Formula  Symmetry  System  Theory  Remark  Result
orthorhombic VGa15Bi8As8  Pca2_1  (110) slab  ML-r²SCAN+rVV10  -  surface energy 0.7 J/m2
MgAl2Te4  R-3m  -  ML-r²SCAN+rVV10  -  hole mass 1.3 m_e
orthorhombic Ba8PtTi2  P2_12_12_1  -  ML-r2SCAN  -  shear modulus 6 GPa
Ti2Cr2Ru3  C2/m  (31-1) surface  ML-r2SCAN  -  adsorption energy of H by r2SCAN -1.1 eV
BAsO4(100) [I-4] on a TiSi2(010) [Fddd] substrate  -  -  ML-r²SCAN+rVV10  this method failed a lab check  work of separation 1.9 J/m²
HfS2  P63/mmc  Sr on Hf's site  ML-HSE06  further charges may be stable  transition level above valence band (+1/0) 0.3 eV
film of LiO(10-10) [P6_3/mmc] on HfSiO4(110) [I4_1/amd]  -  -  ML-r²SCAN+rVV10 with HSE06 band edges  -  valence offset (film less substrate) 3.4 eV
monoclinic Mn2Ti3N5  C2/m  (312) slab  ML-RPBE  -  adsorption energy of H by RPBE 0.0 eV
monoclinic Os2As2TeSe  P2_1  (10-1) slab  ML-r²SCAN+rVV10  -  surface energy 1.5 J/m2
monoclinic SrBi2NiSe5  P2_1/c  -  ML-r²SCAN+D4  -  static dielectric constant 38
tetragonal Pd4Se  P-42_1c  -  ML-r2SCAN  -  plasma frequency 2.5 eV
tetragonal CsNbTeO6  P4_122  300 K  ML-r2SCAN  -  isotopically pure lattice thermal conductivity 2.3 W/(m K)
rhombohedral ZnAlO3  R-3  (10-14) slab  ML-r2SCAN  -  ionization potential 6.6 eV
orthorhombic Ba5Se4S  Immm  F replacing Se  ML-r²SCAN+rVV10 with HSE06 band edges  further charges may be stable  transition level above valence band (+1/0) 2.8 eV
amorphous Hf54Al23Sr23 oxynitride with 18% N  -  -  ML-r²SCAN+rVV10  a learned potential made the glass  formation energy -3.1 eV/atom
In0.5625Al0.125Ga0.3125P/In0.375Al0.625P heterojunction, (001) orientation, at the in-plane lattice constant of GaP  -  -  ML-HSE06 + SOC  this method failed a lab check  hole barrier from the first layer into the second 0.3 eV